Estimates from a network trained on simulations for materials that may not exist.

- Ir5Co3 in Cmmm, No. 65: ML-DFT-r2SCAN estimated band gap 0.00 eV
- TiRb2Se3 in Cc, No. 9: ML-r2SCAN+rVV10 estimated band gap 1.41 eV
- Zr2Ta2GeB6 in P-6m2: ML-DFT-r2SCAN estimated band gap 0.00 eV
- In15Mg4 in R-3m, No. 166: ML-DFT-r2SCAN estimated band gap 0.00 eV
- Pt9Ru3Y4 in Pm-3m, No. 221: ML-DFT-r2SCAN estimated band gap 0.00 eV
- Zn3VTi3 in Cmcm, No. 63: ML-DFT-r2SCAN estimated band gap 0.00 eV
- PdCo4Ga8Mg3La4 in P2, No. 3: ML-DFT-r2SCAN estimated band gap 0.00 eV
- Au7Ru in Fm-3m, No. 225: ML-DFT-r2SCAN estimated band gap 0.00 eV
- PoTeSe in Cmc21: ML-DFT-r2SCAN estimated band gap 0.62 eV
- Si4Ni8PdPt3 in P1: ML-DFT-PBEsol estimated band gap 0.00 eV
- CaLa4Y3CuGe7 in Cm: ML-DFT-r2SCAN estimated band gap 0.00 eV
- Ru6Ta6SiTe23 in Cm, No. 8: ML-DFT-r2SCAN estimated band gap 0.06 eV